Estimated by a model fitted to DFT

Compound & Space group & Case & Method & Remark & Result \\
\hline
ZB InP & - & Be-on-In substitution paired with Mn at an interstitial site at nearest-neighbour distance & ML-estimated HSE06 & - & neutral-state association energy 1.72 eV \\
ceria (CeO2) & Fm-3m & Be on Ce's site next to Be on Ce's site & ML-HSE06 & - & binding energy (positive if they attract) (Be_Ce(0) + Be_Ce(0) → Be_Ce–Be_Ce(0)) 1.41 eV \\
monoclinic HfO2 & P21/c & first-neighbour pair formed by one Ag atom in place of a host Hf atom and Y at a site normally held by Hf & ML-predicted HSE06 & - & binding energy (attraction positive) for Ag_Hf(-3) + Y_Hf(-1) → Ag_Hf–Y_Hf(-4) -0.48 eV \\
rhombohedral LaAlO3 & - & complex of substitutional S on the O site and Sr substituting for La at nearest-neighbour separation & estimated HSE06 & shallow levels aren't counted & thermodynamic charge transition level (+3/+1) from the valence band 1.26 eV \\